Estimates, from a fitted model

compound | ML-estimated formation energy [eV per atom]
Cl₆Cs₂KSc [Fm3̄m] is -2.4
iridium sesquiselenide (Ir₂Se₃) [Pbcn] is -0.37
LaPb₂ [Cmcm] is -0.62
YCu₀.₀₆Pd₁.₉₄ is -0.8
Bi₄Li₁₂S₁₃ is -1.0
La₃OZr is -1.3
CeGe₂Pt is -0.9
O₁₁Ta₂W₂ is -2.6